Output of a DFT surrogate for materials that may not exist (not first-principles results)

Hf3Pt3In2Sb (Imm2), neutral vacant In site (Va(In)), indium chemical potential at its upper limit by ML-r2SCAN -> ΔEf 3.02 eV